Learned estimates of DFT results for possibly hypothetical materials (not first-principles results).

O6SnTi2 in No. 155, at 300 kelvin; ML-r²SCAN; isochoric heat capacity: 2.86 MJ/(m³ K)
GaLa4O13UV in No. 146, at 300 kelvin; ML-r2SCAN+U; isochoric heat capacity: 2.43 MJ/(m³ K)